Properties predicted by machine learning for materials that may not exist:

| crystal | space group | theory | remark | highest Γ-point phonon frequency [cm⁻¹] |
|---|---|---|---|---|
| Ba2Sr4V3O12 | P2 | ML-r2SCAN+U | without LO-TO splitting | 781 |
| La2SiAt2 | P-3m1 | ML-r2SCAN | without LO-TO splitting | 236 |
| orthorhombic potassium tetrachlorogallate (KGaCl₄) | No. 62 | ML-r2SCAN+rVV10 | without LO-TO splitting | 399 |
| monoclinic gallium silicide (Ga₈Si) | No. 13 | ML-r2SCAN | without LO-TO splitting | 264 |
| monoclinic Ce₃Pu₇S₁₅O₈ | No. 14 | ML-r2SCAN+rVV10 | without LO-TO splitting | 626 |
| hexagonal erbium orthoborate (ErBO₃) | No. 191 | ML-PBE0 | without LO-TO splitting | 1334 |
| monoclinic Lu₄SnSe₃O₄ | No. 5 | ML-r2SCAN | without LO-TO splitting | 547 |
| triclinic NbTeOF₇ | No. 1 | ML-r2SCAN+rVV10 | without LO-TO splitting | 984 |